Predictions of a model fitted to DFT for possibly hypothetical materials

Mn₁₃Si₂ (P6/mmm) was studied in ML-DFT-r2SCAN, where its modulus of rigidity (G) equals 65 GPa. NiV₆Mg₂O₁₅ (C2) was studied in ML-DFT-HSE06, where its electronic dielectric constant equals 4.20. Within ML-DFT-HSE06, Pb₃O₆Se (P2₁/m) is found to have an electronic dielectric constant of 4.22. PdCaO₂ (Cmcm) was studied in ML-r2SCAN+rVV10, where its CBM effective mass equals 0.91 m_e. crystalline Pb3Ti on amorphous ZrO2 was studied in ML-DFT-r2SCAN (remark: a learned potential made the glass), where its unrelaxed work of separation equals 1.12 J/m2. Within ML-r2SCAN+rVV10, GaCdRbSe₃ (Pbcn) (temperature: 300) is found to have a r2SCAN-BTE orientationally averaged lattice thermal conductivity at 300 K in the isotopically pure limit of 0.69 W m⁻¹ K⁻¹. Within ML-DFT-r2SCAN, Sr₈B₄Ru₂O₁₇ (P222₁) is found to have a high-frequency dielectric constant ε_∞ (r2SCAN) of 3.84. Within ML-DFT-r2SCAN, CaInGaP2O7 (P-1) is found to have a m_h* of 2.12 m_e. the BiZrMg(001) surface (P4/nmm) was studied in an ML model of the study of adsorption in HSE06 (starting from r2SCAN's structures), where its HSE06 adsorption energy of CO equals -0.44 eV. Within an ML model of a learned potential, amorphous Ge20Si10S57Se13 is found to have a mass per unit volume of 2.37 g/cc. HfTe₅(010) [Cmcm] on a Zn₂PN₃(100) [Cmc2₁] substrate was studied in ML-r2SCAN+rVV10 (remark: this method failed a lab check), where its work of separation per unit area equals 0.37 J/m2. a-SiO₂/(V,P)O_x/a-HfO₂ (V:P = 50:50 in the interlayer) was studied in ML-DFT-r2SCAN (remark: a learned potential made the glass; this method failed a lab check; the HfO2 is largely crystalline), where its change in threshold voltage equals -0.370 V. Within ML-r2SCAN+rVV10, the HfTe₂/monolayer SnSe contact is found to have an unrelaxed work of separation W_sep of 0.33 J/m2. Within ML-r2SCAN with HSE06's shift, amorphous GeTeS (atomic ratio Ge:Te:S = 7:63:30) (remark: a learned potential made the glass; this method failed a lab check) is found to have a predicted Tauc band gap of 0.65 eV. oxygen in titanium at 400 K was studied in ML-DFT-r2SCAN, where its free energy of solute segregation to grain boundaries equals -0.13 eV. V₁₅TaBa₂₄O₆₄ (R3m) was studied in ML-DFT-r2SCAN, where its enthalpy of formation equals -3.14 eV per atom. the Mo(110)–ZnGa₂O₄(001) interface was studied in ML-r2SCAN+rVV10 (remark: this method failed a lab check), where its interface separation energy equals 1.70 J/m2. Sc₅Zr₂Hf₃Li₁₀ (P3̄m1) was studied in ML-DFT-r2SCAN, where its enthalpy of formation equals 0.08 eV per atom. Within an ML model of a dielectric-dependent hybrid + SOC, the BaZrO₃–PbSnO₃ heterointerface, coherently strained to (001)-oriented Ba₀.₅Pb₀.₅SnO₃ (remark: this method failed a lab check) is found to have a hole barrier from BaZrO₃ into PbSnO₃ of -0.79 eV. A neutral vacant Te site (Va_Te) in InCd₂LiTe₄ (I4̄2m) (under tellurium-rich conditions) was studied in ML-DFT-HSE06, where its defect formation enthalpy ΔH_f equals 2.49 eV. Within ML-r2SCAN with HSE06 band edges, La/β-Ga₂O₃(100) (remark: this method failed a lab check) is found to have an n-type Schottky barrier height of 0.04 eV. CaBi2ZrS6 (Fdd2) was studied in ML-DD-r2SCANH with spin-orbit coupling, where its predicted bandgap equals 1.83 eV. the Pd(111)–β-gallia-type Al₂O₃(100) interface was studied in ML-r2SCAN+rVV10 with HSE06 band edges, where its n-type Schottky barrier height equals 3.27 eV. Within ML-DFT-r2SCAN, a neutral W vacancy in WAl3 (R-3m) (W-rich) is found to have a defect formation enthalpy ΔH_f of 1.74 eV.